Neural-network predictions for known or invented materials

Q: What does ML-DFT (r2SCAN) give for AgNaCl2 in R-3m, #166?
A: The hole effective mass is 2.35 m₀.

Task: estimate the ML-r2SCAN+rVV10 result for C17H10INO4 in Cc.
Answer: hole effective mass 8.5 m₀

Q: What does ML-r2SCAN+rVV10 give for Fr4SF2 in Cmmm, #65?
A: The hole effective mass is 2.67 m₀.

Q: What does ML-DFT (r2SCAN) give for Zn3NaCl7 in C2/c, #15?
A: The hole effective mass is 3.9 m₀.

Task: estimate the ML-HSE06 with spin-orbit coupling where it matters, averaged at 300 K, over all directions result for ordered CdTe0.25S0.75 in Pmc21, #26 (carriers: holes).
Answer: HSE06 mean hole effective mass m_h* 0.74 m₀

Q: What does ML-DFT (r2SCAN) give for Pt2CuCaO6 in C2/c, #15?
A: The hole effective mass is 5.3 m₀.

Q: What does ML-r2SCAN+rVV10 give for CaGeO2(O2) in P21/c?
A: The hole effective mass is 4.5 m₀.

Task: estimate the ML-DFT (r2SCAN) result for Cu6Sr6TeSe2S3F6 in Fdd2, #43.
Answer: hole effective mass 1.10 m₀